* Zr$_{4}$Fe$_{2}$NiSb$_{4}$Pt (No. 160): ML-r2SCAN CBM effective mass 1.70 mₑ
* Mg6Sb3P (P21/c), (10-1) surface, from the bulk band edges: ML-HSE06 E$_{vac}$ − E$_{VBM}$ 4.52 eV
* YTiCoCuRu$_{2}$ (No. 1), (100) surface plane: ML-RPBE RPBE adsorption energy of O -1.65 eV
* Pd$_{8}$AuSe$_{2}$ (No. 8): ML-r2SCAN shear modulus 29.9 GPa